β-(Al0.375Ga0.625)2O3/β-Al1.25In0.5Ga0.25O3 heterojunction, coherently strained to (010)-oriented β-Al1.5In0.25Ga0.25O3
functional: an ML model of a dielectric-dependent hybrid + SOC
remark: this method failed a lab check
valence band offset of β-Al0.75Ga1.25O3 with respect to β-Al1.25In0.5Ga0.25O3: 0.13 eV

Ba0.5Ca0.5HfO3/SrZrO3 heterojunction, coherently strained to (001)-oriented Sr0.5Pb0.5HfO3
functional: an ML model of a dielectric-dependent hybrid + SOC
remark: this method failed a lab check
valence band offset of Ba0.5Ca0.5HfO3 with respect to SrZrO3: 0.01 eV

KTa0.75Nb0.25O3/CaSnO3 heterojunction, coherently strained to (001)-oriented NdScO3
functional: an ML model of a dielectric-dependent hybrid + SOC
remark: this method failed a lab check
valence band offset of KTa0.75Nb0.25O3 with respect to CaSnO3: 0.68 eV

SrZr0.25Ge0.75O3/BiAlO3 heterojunction, coherently strained to (001)-oriented SrTiO3
functional: an ML model of a dielectric-dependent hybrid + SOC
remark: this method failed a lab check
valence band offset of SrZr0.25Ge0.75O3 with respect to BiAlO3: -0.72 eV

Sr0.5Ca0.5Hf0.5Sn0.5O3/Ba0.5Sr0.5ZrO3 on LaGa0.25Sc0.75O3(001)
functional: an ML model of a dielectric-dependent hybrid + SOC
remark: this method failed a lab check
valence band offset of Sr0.5Ca0.5Hf0.5Sn0.5O3 with respect to Ba0.5Sr0.5ZrO3: -0.21 eV

β-(Al0.75Ga0.25)2O3/β-AlIn0.25Ga0.75O3 heterojunction, coherently strained to (001)-oriented β-Ga2O3
functional: an ML model of a dielectric-dependent hybrid + SOC
remark: this method failed a lab check
valence band offset of β-Al1.5Ga0.5O3 with respect to β-AlIn0.25Ga0.75O3: -0.14 eV

β-AlIn0.5Ga0.5O3/β-(Al0.75Ga0.25)2O3 heterojunction, coherently strained to (001)-oriented β-Al0.5Ga1.5O3
functional: an ML model of a dielectric-dependent hybrid + SOC
remark: this method failed a lab check
valence band offset of β-AlIn0.5Ga0.5O3 with respect to β-Al1.5Ga0.5O3: 0.44 eV

β-(Al0.25Ga0.75)2O3/β-AlIn0.5Ga0.5O3 heterojunction, coherently strained to (−201)-oriented β-Ga2O3
functional: an ML model of a dielectric-dependent hybrid + SOC
remark: this method failed a lab check
valence band offset of β-Al0.5Ga1.5O3 with respect to β-AlIn0.5Ga0.5O3: -0.26 eV

β-(Al0.375Ga0.625)2O3/β-Al0.5In0.25Ga1.25O3 heterojunction, coherently strained to (−201)-oriented β-Al1.5In0.5O3
functional: an ML model of a dielectric-dependent hybrid + SOC
remark: this method failed a lab check
valence band offset of β-Al0.75Ga1.25O3 with respect to β-Al0.5In0.25Ga1.25O3: -0.25 eV

β-AlGaO3/β-AlIn0.5Ga0.5O3 on β-In0.25Ga1.75O3(−201)
functional: an ML model of a dielectric-dependent hybrid + SOC
remark: this method failed a lab check
valence band offset of β-AlGaO3 with respect to β-AlIn0.5Ga0.5O3: -0.28 eV

Sr0.5Pb0.5Sn0.75Ti0.25O3/AgNbO3 heterojunction, coherently strained to (001)-oriented LaGaO3
functional: an ML model of a dielectric-dependent hybrid + SOC
remark: this method failed a lab check
valence band offset of Sr0.5Pb0.5Sn0.75Ti0.25O3 with respect to AgNbO3: -0.06 eV

K0.5Ag0.5NbO3/NaSbO3 heterojunction, coherently strained to (001)-oriented YLuO3
functional: an ML model of a dielectric-dependent hybrid + SOC
remark: this method failed a lab check
valence band offset of K0.5Ag0.5NbO3 with respect to NaSbO3: 0.85 eV